Estimated by a model fitted to DFT

| compound | space group | system | functional | remark | result |
|---|---|---|---|---|---|
| monoclinic HfO2 | P21/c | I on O's site next to a vacancy of Hf | estimated DFT-HSE06 | - | pairing energy for I_O (q = +1) + V_Hf (q = 0) -> (I_O–V_Hf) (q = +1) (isolated defects minus complex) 5.57 eV |
| α-quartz silica | - | P-Li pair (P_Si–Li_Si) | ML-predicted DFT-HSE06 | shallow levels aren't counted | (+1/0) defect level above the top of the valence band 1.4 eV |
| 4H-silicon carbide | - | S-Be pair (S_Si–Be_C) | estimated DFT-HSE06 | - | pairing energy for Be_C (q = -2) + S_Si (q = +1) -> (Be_C–S_Si) (q = -1) (isolated defects minus complex) 2.55 eV |
| 2H-tungsten disulfide | - | Ti-Hf pair (Ti_W–Hf_W) | ML-DFT-HSE06 | - | pairing energy for neutral defects (isolated defects minus complex) 0.1 eV |